According to ML-DFT-r2SCAN, MnAl2Te3S [P1] has a max. atomic-sphere spin moment m_s of 4.27 μ_B.